Estimated by a model fitted to DFT

fluorite CeO2, In_Ce substitution next to an extra, interstitial Cl atom | surrogate HSE06 (remark: shallow levels aren't counted) | transition level above valence band (+1/0): 0.87 eV
wurtzite ZnO in P63mc, F_i-N_i pair | ML-predicted HSE06 (remark: shallow levels aren't counted) | 0/-1 ionization level above the VBM: 1.98 eV
alpha-quartz SiO2 in P3221, Ga in place of one Si atom beside a Ba atom occupying a Si site | estimated HSE06 (remark: shallow levels aren't counted) | +2/+1 ionization level above the VBM: 0.16 eV
diamond-cubic Ge, Ge vacancy as a nearest neighbour of Zn on the Ge sublattice | surrogate HSE06 (remark: shallow levels aren't counted) | -1/-2 level relative to the VBM: 0.29 eV
rutile GeO2, nearest-neighbour configuration of Ga occupying one O site and Hf on the Ge sublattice | estimated HSE06 (remark: shallow levels aren't counted) | energy of the +5/+3 transition above the valence band top: 1.06 eV
bulk 2H-MoS2, Hf_Mo substitutional defect adjacent to the Ag-on-Mo substitution | ML-estimated HSE06 (remark: shallow levels aren't counted) | -1/-2 thermodynamic level (from VBM): 0.69 eV
baddeleyite (ZrO2), B_Zr-Nb_Zr pair | surrogate HSE06 (remark: shallow levels aren't counted) | position of the +1/0 level above the VBM: 0.84 eV
zinc-blende InP, W replacing an In atom beside O in place of one P atom | ML-estimated HSE06 (remark: shallow levels aren't counted) | +1/0 thermodynamic level (from VBM): 1.03 eV